Machine-learning estimates, not calculations

| compound | symmetry | system | theory | result |
|---|---|---|---|---|
| GeO2 | - | interstitial N atom carrying total charge +3, rutile | ML-estimated r2SCAN | activation energy for migration 1.27 eV |
| polar orthorhombic HfO2 | - | -5 state of Hf-site In with an adjacent Hf vacancy | surrogate r2SCAN | energy barrier for diffusion (excluding formation) 2.32 eV |
| SiC | F-43m | +2 state of the Ni interstitial, 3C | surrogate r2SCAN | migration barrier 2.74 eV |
| rutile TiO2 | - | As_O + V_O complex carrying total charge +1 | ML-predicted r2SCAN | diffusion barrier 2.03 eV |
| SnO | P4/nmm | mobile interstitial Ti, q = +3, tetragonal | ML-predicted r2SCAN | migration enthalpy 0.95 eV |
| Y2O3 | - | mobile interstitial Co in charge state +2, bixbyite | ML-estimated r2SCAN | hopping barrier for long-range diffusion 1.14 eV |
| germanium | - | P atom at an interstitial site, q = -1 | ML-r2SCAN | migration energy 0.64 eV |
| garnet Y3Al5O12 | - | interstitial S carrying total charge 0 | ML-estimated HSE06 | rate-limiting migration barrier 0.93 eV |
| zircon, ZrSiO4 | - | interstitially diffusing Ga [+3] | estimated r2SCAN | kinetic barrier to long-range diffusion 0.31 eV |
| ZnSe | F-43m | interstitial sulfur diffusion, zinc-blende, charge +2 | ML-HSE06 | migration barrier 0.95 eV |
| BAs | - | Li_B–V_B pair carrying total charge -1, zinc-blende | ML-r2SCAN | hopping barrier for long-range diffusion 3.43 eV |